| Compound | Functional | Remark | Valence band lineup (Si₀.₀₉₃₇₅Ge₀.₉₀₆₂₅ measured from Si₀.₈₇₅Ge₀.₁₂₅) [eV] |
|---|---|---|---|
| Ge₀.₉₀₆₂₅Si₀.₀₉₃₇₅–Ge₀.₁₂₅Si₀.₈₇₅ heterointerface on Si(110) | ML-HSE06 with spin–orbit coupling | this method failed a lab check | 0.85 |